In place of calculations or measurements, all entries below give a machine-learned model's estimate of what the named method would yield. Some random noise has been added.

The predicted pair binding energy for neutral pair from neutral constituents (energy cost of separating the pair) for a nearest-neighbor Si_Zn–Y_Zn pair in zinc-blende ZnSe (F-43m), using ML-estimated HSE, is about -0.1 eV.
For reference, the ML-estimated HSE pair binding energy for neutral defects (energy released on pairing) for Co incorporated on the Ge sublattice next to interstitial Sc in α-quartz GeO₂ is about 5.84 eV.
The ML-estimated HSE data give the binding energy of the complex (> 0 is attractive) for neutral defects for the (S$_\text{i}$ + Pd$_\text{i}$) complex in zinc blende GaAs as 1.1 eV.
For a system consisting of Au on Zn's site next to Br on Te's site in ZnTe (F-43m), the ML-estimated HSE binding energy (positive if they attract) (between neutral defects) is 2.1 eV.
If ML-estimated HSE is used for a pair made of a Co interstitial defect and a Bi atom occupying an O lattice site in monoclinic Ga2O3, the resulting pair binding energy for neutral defects (energy released on pairing) is 1.7 eV.
ML-estimated HSE puts the E$_b$ (positive = bound) for neutral pair from neutral constituents for the Sb$_{\mathrm{P}}$–S$_{\mathrm{i}}$ complex in zinc blende indium monophosphide (F-43m) at about 0.24 eV.
[ML-estimated HSE] The complex binding energy (positive if bound) for neutral defects for a defect pair of substitutional vanadium and a Zn interstitial in carbon (C) (Fd-3m) is 4.76 eV.
ML-estimated HSE puts the binding energy of the complex (neutral pair from neutral constituents, isolated defects minus complex) for the C-Ru pair (C_S–Ru_Mo) in 2H-moly disulfide (P6₃/mmc, #194) at 1.0 eV.
Applied to a vacancy of O next to S on O's site in α-Al2O3 (R-3c), ML-estimated HSE gives the association energy (neutral defects, positive if bound) as about -0.40 eV.
ML-estimated HSE puts the binding energy (positive if they attract) (between neutral defects) for a vacancy on the In sublattice complexed with interstitial Zr in InP at 4.74 eV.
Estimated binding energy (positive if they attract) (between neutral defects) for a complex of aluminum substituting for tungsten and a sodium interstitial in 2H-S2W (ML-estimated HSE): 1.12 eV.
The predicted binding energy Eb for neutral defects (> 0 is attractive) for Mg on La's site next to Ru on La's site in hexagonal La2O3 (P-3m1), using ML-estimated HSE, is 0.8 eV.
In the ML-estimated HSE description of the (Pt_i + N_O) complex in zirconium silicate (#141), the binding energy (> 0 is attractive) for neutral pair from neutral constituents is about 5.2 eV.
The ML-estimated HSE number for the binding energy of the complex (positive means attraction) for neutral pair from neutral constituents of a Cu-on-Ge substitution neighboring Ni in an interstitial position in rutile germanium oxide (P42/mnm, #136) is 4.2 eV.
In the ML-estimated HSE description of Bi on Zn's site next to Si on Zn's site in ZnTe (F-43m), the E$_{bind}$ for neutral defects (isolated defects minus complex) is 0.5 eV.
In the ML-estimated HSE description of P replacing O next to vanadium replacing Zr in zircon-type ZrSiO4, the binding energy of the complex (neutral pair from neutral constituents, energy released on pairing) is about 4.5 eV.
If ML-estimated HSE is used for the Ta–Au complex (Ta_{i}–Au_{i}) in h-BN, the resulting binding energy (positive if they attract) (between neutral defects) is about 2.8 eV.
The ML-estimated HSE data give the binding energy of the complex (positive if bound) for neutral defects for F on O's site next to Fe on Ce's site in ceria (CeO2) as 1.1 eV.
